Ti2CoBi4 in #115 | ML-r2SCAN meta-GGA | formation energy: -0.06 eV/atom
Pd6Pt2Sn in #12 | ML-r2SCAN meta-GGA | formation energy: -0.22 eV/atom
In3P4Br9 in R3m | ML-r2SCAN+rVV10 | formation energy: -0.62 eV/atom
In7SnCSb7S32 in #1 | ML-r2SCAN+rVV10 | formation energy: -0.36 eV/atom